Estimates for ideal, clean interfaces

Compound & Method & Remark & Work of interfacial separation [J/m2] \\
\hline
Pnma Ca2Ge(100) on F-43m CdTe(100) & estimated r2SCAN+rVV10 & - & 1.08 \\
Pmc21 AlGaN2(100) [wurtzite (11-20)] on P-3m1 Rb2PtC2(10-10) & estimated r2SCAN+rVV10 & - & 0.53 \\
Nb$_{3}$Te$_{4}$ (10$\bar{1}$0)/KF (100) stack & estimated r2SCAN+rVV10 & this method failed a lab check: work of separation & 0.71 \\
HoS (100)/Ta (110) stack & estimated r2SCAN+rVV10 & - & 2.37 \\
P213 FeSi(110) on I-42d CdSnAs2(110) & estimated r2SCAN+rVV10 & - & 2.05 \\
P42/mnm RuO2(110) on P-4m2 HgCdTe2(112) [zincblende (110)] & estimated r2SCAN+rVV10 & this method failed a lab check: work of separation & 0.91 \\
YCu$_{5}$ (11$\bar{2}$1)/SrCaSi (001) stack & estimated r2SCAN+rVV10 & this method failed a lab check: work of separation & 1.74 \\
Pm-3m YAg(111) on P63/mmc Na3Sb(0001) & estimated r2SCAN+rVV10 & this method failed a lab check: work of separation & 1.3 \\
Ni (110)/Na$_{3}$P (10$\bar{1}$0) stack & estimated r2SCAN+rVV10 & this method failed a lab check: work of separation & 1.8 \\
monoclinic ZrO$_{2}$ (110)/BaGeO$_{3}$ (001) stack & estimated r2SCAN+rVV10 & - & 1.31 \\
R-3m LiPb(11-20) on P42/nmc HfO2(001) & estimated r2SCAN+rVV10 & this method failed a lab check: work of separation & 0.94 \\
Cu$_{2}$CdSiS$_{4}$ (110)/PtS (110) stack & estimated r2SCAN+rVV10 & - & 0.7 \\